Approximate values from a learned model for materials that may not exist (not first-principles results)

At the ML-r2SCAN+rVV10 level, melt-quenched amorphous Sn–Zr–Te (64 at.% Sn, 11 at.% Zr and 25 at.% Te) (remark: a learned potential made the glass) shows a formation energy per atom (E_form) of -0.1 eV atom⁻¹.
At the ML model of a dielectric-dependent hybrid + spin-orbit coupling level, the Sr0.5Ca0.5Zr0.75Sn0.25O3–PbSnO3 heterointerface, (001) orientation, at the in-plane lattice constant of Ba0.5Pb0.5Hf0.5Ti0.5O3 (remark: this method failed a lab check) shows a conduction band step from Sr0.5Ca0.5Zr0.75Sn0.25O3 to PbSnO3 of -2.2 eV.
At the ML-r2SCAN level, Ir2K3H9 in Pmma, no. 51 shows an ion-clamped dielectric constant (r²SCAN) of 3.3.
According to an ML model of a dielectric-dependent hybrid + spin-orbit coupling, the KNb0.75Sb0.25O3–NaSbO3 heterointerface, (001) orientation, at the in-plane lattice constant of K0.5Na0.5NbO3 (remark: this method failed a lab check) has a conduction band step from KNb0.75Sb0.25O3 to NaSbO3 of -0.7 eV.